Predictions of a model fitted to DFT for possibly hypothetical materials (not calculations).

Formula; Symmetry; System; Theory; Work function [eV]
LaFeZn2; Fm-3m; (210) surface; ML-DFT-r2SCAN; 3.15
Cu; P4132; (310) surface; ML-r2SCAN+rVV10; 4.69